Estimated by a model fitted to DFT

compound, method, remark, W_sep [J/m²]
fcc lead (100) on cubic titanium carbide (100), ML-r2SCAN+rVV10, -, 1.21
cubic niobium-germanium (100) on orthorhombic niobium monoboride (010), ML-r2SCAN+rVV10, -, 4.69
hexagonal ruthenium (10-11) on rock-salt holmium monosulfide (100), ML-r2SCAN+rVV10, -, 2.6
monoclinic Ir₄Si₅ (001) on bcc lithium (110), ML-r2SCAN+rVV10, -, 2.56
bcc potassium (100) on orthorhombic dicobalt silicide (001), ML-r2SCAN+rVV10, -, 1.06
cubic titanium nitride (100) on α-CdP₂ (100), ML-r2SCAN+rVV10, this method failed a lab check: work of separation, 0.72
rhombohedral RbLaO₂ (0001) on tetragonal Cs₂HgO₂ (110), ML-r2SCAN+rVV10, -, 0.26
interface between vanadium (110) and gallium oxide (0001) (corundum type), ML-r2SCAN+rVV10, this method failed a lab check: a work of adhesion's change between two substrates, 2.47
hexagonal AuSn (0001) on orthorhombic barium germanate (001), ML-r2SCAN+rVV10, this method failed a lab check: work of separation, 0.46
cubic hafnium oxide (110) on rhombohedral aluminum fluoride (10-14), ML-r2SCAN+rVV10, -, 1.15
hexagonal Zr₅Si₃ (10-10) on cubic scandium trialuminide (110), ML-r2SCAN+rVV10, -, 3.25
tetragonal neodymium oxybromide (001) on orthorhombic zinc monoantimonide (010), ML-r2SCAN+rVV10, -, 0.2
fcc aluminum (110) on cubic silicon (110), ML-r2SCAN+rVV10, this method failed a lab check: work of separation, 1.99
tetragonal titanium trialuminide (001) on L12 CuAu₃ (110), ML-r2SCAN+rVV10, -, 3.42
tetragonal Si₃Ge (112) [diamond structure (110)] on perovskite calcium stannate (001), ML-r2SCAN+rVV10, -, 2.67
α-V₂C (010) on rhombohedral calcium carbonate (0001), ML-r2SCAN+rVV10, this method failed a lab check: work of separation, 1.38
interface between vanadium (110) and MnP-structured nickel monosilicide (210), ML-r2SCAN+rVV10, "this method has passed no lab check, and failed one on pairs that react", 4.43
P-3m1 PtTe2(0001) on I41/a CaZnF4(001), ML-r2SCAN+rVV10, this method failed a lab check: work of separation, 0.26
hexagonal AuSn (0001) on cubic holmium monotelluride (100), ML-r2SCAN+rVV10, -, 1.61
hexagonal gallium nitride (10-10) on cubic calcium oxide (100), ML-r2SCAN+rVV10, -, 1.04
L10 platinum manganese (101) on orthorhombic InSbS₃ (001), ML-r2SCAN+rVV10, this method failed a lab check: work of separation, 1.37
"cubic iron(II,III) oxide (110) on tetragonal dititanium nitride (111)", ML-r2SCAN+rVV10, -, 3.45
interface between cerium (111) and scheelite-structured calcium molybdate (001), ML-r2SCAN+rVV10, this method failed a lab check: a work of adhesion's change between two substrates, 2.2
tetragonal tin dioxide (101) on hexagonal tungsten disulfide (0001), ML-r2SCAN+rVV10, -, 0.42